Estimates for ideal, clean interfaces

1. Cmcm La3TaO7(110) on C2/c MgGeO3(11-1): ML-predicted r2SCAN+rVV10 work of separation 2.09 J/m²
2. F-43m ZnSe(100) on P-3m1 CaMg2Bi2(0001): ML-predicted r2SCAN+rVV10 work of separation 0.86 J/m²
3. Pm-3m Pd3Sn(100) on F-43m ScNiSb(100): ML-predicted r2SCAN+rVV10 (remark: this method failed a lab check: work of separation) work of separation 3.25 J/m²
4. La(001)–antifluorite-structured Li2O(111) interface: ML-predicted r2SCAN+rVV10 (remark: this method failed a lab check: a work of adhesion's change between two substrates) work of separation 0.45 J/m²
5. F-43m SiGe(110) on Cmcm AgCuS(010): ML-predicted r2SCAN+rVV10 work of separation 1.71 J/m²
6. Pnma PdGe(111) on R-3m RbLaO2(0001): ML-predicted r2SCAN+rVV10 (remark: this method failed a lab check: work of separation) work of separation 0.49 J/m²
7. Pm-3m YB6(110) on P-4m2 InGaP2(112) [zincblende (110)]: ML-predicted r2SCAN+rVV10 (remark: this method failed a lab check: work of separation) work of separation 1.89 J/m²
8. Pnnm NiSb2(101) on Pm-3m SrTiO3(100): ML-predicted r2SCAN+rVV10 (remark: this method failed a lab check: work of separation) work of separation 0.6 J/m²
9. Pm-3m FeRh(110) on R-3m RbHoSe2(0001): ML-predicted r2SCAN+rVV10 (remark: this method failed a lab check: work of separation) work of separation 0.35 J/m²
10. P63mc Ru7B3(0001) on P-3m1 MgBe2N2(0001): ML-predicted r2SCAN+rVV10 (remark: this method failed a lab check: work of separation) work of separation 2.48 J/m²
11. Fd-3m ZrMo2(110) on I4/mcm W2B(101): ML-predicted r2SCAN+rVV10 work of separation 6.36 J/m²
12. P21/c ZnAs2(100) on Fm-3m MgSe(100): ML-predicted r2SCAN+rVV10 work of separation 0.4 J/m²
13. Pm-3m ScAl3(100) on R-3m RbHoS2(0001): ML-predicted r2SCAN+rVV10 (remark: this method failed a lab check: work of separation) work of separation 0.25 J/m²
14. P6/mmm ThNi2(10-10) on Pm-3n W(100): ML-predicted r2SCAN+rVV10 work of separation 5.39 J/m²
15. Im-3m Nb(111) on Pm-3m MgPd(110): ML-predicted r2SCAN+rVV10 work of separation 2.81 J/m²
16. Pm-3m Ti3InN(111) on Pm-3m NiAl(111): ML-predicted r2SCAN+rVV10 work of separation 3.78 J/m²
17. Pm-3m SrTl(110) on I4/mmm Bi2O2Te(112): ML-predicted r2SCAN+rVV10 (remark: this method failed a lab check: work of separation) work of separation 1.48 J/m²
18. Pm-3m NdCd(100) on R-3m NaTmS2(10-14): ML-predicted r2SCAN+rVV10 (remark: this method failed a lab check: work of separation) work of separation 1.76 J/m²
19. P6_3/mcm Hf5Al3N(0001) on P6/mmm YSi2(11-20): ML-predicted r2SCAN+rVV10 work of separation 3.09 J/m²
20. P6_222 NbSi2(0001) on F-43m InSb(111)A: ML-predicted r2SCAN+rVV10 (remark: this method failed a lab check: work of separation) work of separation 1.63 J/m²
21. Au(111)–spinel-structured ZnAl2O4(001) interface: ML-predicted r2SCAN+rVV10 (remark: this method failed a lab check: a work of adhesion's change between two substrates) work of separation 0.78 J/m²
22. Im-3m W(100) on Pm-3m Ca3SnO(100): ML-predicted r2SCAN+rVV10 (remark: this method failed a lab check: work of separation) work of separation 1.45 J/m²
23. Im-3m Nb(110) on F-43m Li2AgSb(110): ML-predicted r2SCAN+rVV10 (remark: this method failed a lab check: work of separation) work of separation 2.5 J/m²
24. P21/c As2Se3(010) on I-42d CdSnAs2(110): ML-predicted r2SCAN+rVV10 work of separation 0.37 J/m²
25. I4/mmm In(101) on I4_1/a BaMoO4(101): ML-predicted r2SCAN+rVV10 (remark: this method failed a lab check: work of separation) work of separation 0.42 J/m²
26. Re(0001)–FeB-structured ZrSi(210) interface: ML-predicted r2SCAN+rVV10 (remark: this method has passed no lab check, and failed one on pairs that react) work of separation 3.63 J/m²
27. I-42m Zr3GeO8(001) on P2_12_12_1 ZnO2H2(001): ML-predicted r2SCAN+rVV10 work of separation 1.61 J/m²
28. P6/mmm BaAg5(11-21) on Pm-3m TlCl(110): ML-predicted r2SCAN+rVV10 (remark: this method failed a lab check: work of separation) work of separation 0.77 J/m²
29. P6_3/mmc Lu(10-11) on P4/mbm Hf3Si2(100): ML-predicted r2SCAN+rVV10 work of separation 3.3 J/m²
30. C2/m TiO(201) on Im-3m Na(100): ML-predicted r2SCAN+rVV10 work of separation 1.06 J/m²
31. P63/mmc Ti2InN(0001) on Pbcn Mo2C(101): ML-predicted r2SCAN+rVV10 work of separation 4.86 J/m²
32. Cmcm BaPd(010) on P63/mmc WB2(0001): ML-predicted r2SCAN+rVV10 work of separation 1.73 J/m²